Estimates for ideal, clean interfaces

When the tetragonal NbPd₃(001)/monoclinic ZrS₃(001) interface is calculated with ML-estimated r2SCAN+rVV10 (remark: this method failed a lab check: work of separation), the separation work is 2.16 J m⁻². When the pyrite-type PdAs₂(100)/cubic MgS(100) interface is calculated with ML-estimated r2SCAN+rVV10 (remark: this method failed a lab check: work of separation), the separation work is 0.42 J m⁻². We ran ML-estimated r2SCAN+rVV10 on the Al₃Sc(111)/γ-LiAlO2-structured LiAlO₂(100) interface (remark: this method failed a lab check: a work of adhesion's change between two substrates) and found that its ideal work of separation (W_sep) is 0.78 J m⁻². When the tetragonal TaO₂(100)/orthorhombic Fe₃Al₂Si₄(021) interface is calculated with ML-estimated r2SCAN+rVV10, the separation work is 1.81 J m⁻². When the hexagonal Ti(0001)/cubic AlAs(111)B interface is calculated with ML-estimated r2SCAN+rVV10 (remark: this method failed a lab check: work of separation), the separation work is 3.48 J m⁻². We ran ML-estimated r2SCAN+rVV10 on Cmcm BaPd(111) on P-6m2 LiPd(10-11) and found that its separation work is 1.47 J m⁻². We ran ML-estimated r2SCAN+rVV10 on the body-centered tetragonal In(001)/cubic Nb₃Sn(100) interface and found that its separation work is 2.57 J m⁻². We ran ML-estimated r2SCAN+rVV10 on Ni(111) on Ta-ended Ta2N(10−11) (ε-Fe2N structure) (remark: this method has passed no lab check, and failed one on pairs that react) and found that its ideal work of separation (W_sep) is 4.74 J m⁻². We ran ML-estimated r2SCAN+rVV10 on the hexagonal Cr₂AlC(0001)/monoclinic CuAl(101̄) interface and found that its separation work is 4.03 J m⁻². When the half-Heusler YNiSb(110)/tetragonal CuInS₂(110) interface is calculated with ML-estimated r2SCAN+rVV10, the separation work is 1.47 J m⁻². When Fm-3m LaSb(100) on Pnnm RuSb2(101) is calculated with ML-estimated r2SCAN+rVV10 (remark: this method failed a lab check: work of separation), the separation work is 1.6 J m⁻². When the wurtz-stannite Cu₂MgSiS₄(010)/emplectite BiCuS₂(001) interface is calculated with ML-estimated r2SCAN+rVV10, the separation work is 0.79 J m⁻². When the trigonal Ta₂C(011̄1)/orthorhombic Ca₂Ga₂O₅(010) interface is calculated with ML-estimated r2SCAN+rVV10 (remark: this method failed a lab check: work of separation), the separation work is 2.63 J m⁻². When the delafossite PtCoO₂(011̄2)/bcc Mo(110) interface is calculated with ML-estimated r2SCAN+rVV10, the separation work is 4.01 J m⁻². We ran ML-estimated r2SCAN+rVV10 on the tetragonal Ta₂Ni(211)/tetragonal Mn₂Au(110) interface and found that its separation work is 3.71 J m⁻². When Fm-3m HfB12(100) on Fm-3m KBr(100) is calculated with ML-estimated r2SCAN+rVV10 (remark: this method failed a lab check: work of separation), the separation work is 0.43 J m⁻². We ran ML-estimated r2SCAN+rVV10 on the orthorhombic LaYO₃(100)/cubic CsPbF₃(110) interface and found that its separation work is 0.87 J m⁻². We ran ML-estimated r2SCAN+rVV10 on the trigonal SrZn₂P₂(0001)/orthorhombic Rb₂PtS₂(011) interface and found that its separation work is 0.46 J m⁻². When the trigonal HfTe₂(0001)/cubic CoAl(110) interface is calculated with ML-estimated r2SCAN+rVV10, the separation work is 0.89 J m⁻². When the fcc Cu(100)/monoclinic BiVO₄(010) interface is calculated with ML-estimated r2SCAN+rVV10 (remark: this method failed a lab check: work of separation), the separation work is 1.23 J m⁻². When the tetragonal Mn₃Ga(001)/cubic V₃Sb(100) interface is calculated with ML-estimated r2SCAN+rVV10, the separation work is 3.64 J m⁻². When P3221 SiO2(01-11) on Fm-3m Na2Se(110) is calculated with ML-estimated r2SCAN+rVV10, the separation work is 1.69 J m⁻². We ran ML-estimated r2SCAN+rVV10 on the fcc Pt(110)/rhombohedral CaPtF₆(011̄2) interface (remark: this method failed a lab check: work of separation) and found that its separation work is 0.8 J m⁻². When the cubic YbHg(110)/cubic ScS(100) interface is calculated with ML-estimated r2SCAN+rVV10, the separation work is 1.18 J m⁻². We ran ML-estimated r2SCAN+rVV10 on the orthorhombic PtSi(100)/tetragonal WSi₂(001) interface and found that its separation work is 3.44 J m⁻². We ran ML-estimated r2SCAN+rVV10 on Fm-3m PrN(100) on R-3c Ga2O3(01-12) and found that its separation work is 2.39 J m⁻². We ran ML-estimated r2SCAN+rVV10 on the Pt(001)/W-ended CuAl2-structured W₂B(001) interface (remark: this method has passed no lab check, and failed one on pairs that react) and found that its ideal work of separation (W_sep) is 6.7 J m⁻². When the tetragonal CuAl₂(101)/tetragonal Cr₅B₃(112) interface is calculated with ML-estimated r2SCAN+rVV10, the separation work is 3.93 J m⁻². When Pm-3m YPt3(100) on Fd-3m LuRh2(100) is calculated with ML-estimated r2SCAN+rVV10, the separation work is 4.59 J m⁻². We ran ML-estimated r2SCAN+rVV10 on the cubic AgBr(100)/cubic CsAu(100) interface and found that its separation work is 0.63 J m⁻². When Pd(111) on Cu2O(111) (cuprite structure) is calculated with ML-estimated r2SCAN+rVV10 (remark: this method failed a lab check: a work of adhesion's change between two substrates), the ideal work of separation (W_sep) is 2.2 J m⁻². When the antifluorite Rh₂P(111)/trigonal CaZn₂P₂(0001) interface is calculated with ML-estimated r2SCAN+rVV10 (remark: this method failed a lab check: work of separation), the separation work is 2.28 J m⁻².